Neural-network predictions for known or invented materials

Calculations on BaBi2Nb2O9 (100) in Cmc21, #36 (from the bulk band edges) with ML-HSE06 hybrid DFT yield an IP of 8.24 eV.

With ML-r2SCAN+U, we obtain for CrVF7 (130) in C2221, #20 (from the bulk band edges) an IP of 8.60 eV.

Calculations on CaYCuSe2S (110) in Cmcm, #63 (from the bulk band edges) with ML-HSE06 hybrid DFT yield an IP of 5.70 eV.

With ML-HSE06 hybrid DFT, we obtain for SrCr2(As2Se7)2 (001) in P-1, #2 (from the bulk band edges) an IP of 5.73 eV.

Calculations on In3GaP4 (001) in I-42m, #121 (from the bulk band edges) with ML-r2SCAN meta-GGA yield an IP of 4.98 eV.

With ML-r2SCAN meta-GGA, we obtain for Ce9Cu2O20 (213) in I41/a, #88 (from the bulk band edges) an IP of 5.80 eV.

Calculations on CuVO3 (110) in C2/m, #12 (from the bulk band edges) with ML-HSE06 hybrid DFT yield an IP of 6.95 eV.

Calculations on SiO2 (101) in P42/mnm, #136 (from the bulk band edges) with ML-HSE06 hybrid DFT yield an IP of 9.24 eV.